* LiSbTeO6 (0001) (P-31c, #163), from the bulk band edges: ML-r2SCAN ionization potential (IP) 8.07 eV
* barium zinc fluoride (BaZnF4) (I4_1/a, #88), (101) surface plane, from the bulk band edges: ML-r²SCAN+rVV10 ionization potential (IP) 7.69 eV
* Na2LiGaAs2 (110) (Cmce, #64), from the bulk band edges: ML-HSE06 ionization potential (IP) 4.07 eV
* ordered Si0.875Ge0.125O2 (010) (Immm, #71), from the bulk band edges: ML-r2SCAN ionization potential (IP) 8.65 eV
* Cs2RbGa9 (001) (I-4m2, #119), from the bulk band edges: ML-HSE06 ionization potential (IP) 2.52 eV
* LiTiO2 (001) (Cm, #8), from the bulk band edges: ML-HSE06 ionization potential (IP) 2.47 eV
* Ba6ZrS8 (111) (Fm-3m, #225), from the bulk band edges: ML-r²SCAN+rVV10 ionization potential (IP) 3.41 eV
* Fe2ScN3 (10-10) (P-3m1, #164), from the bulk band edges: ML-r2SCAN ionization potential (IP) 4.70 eV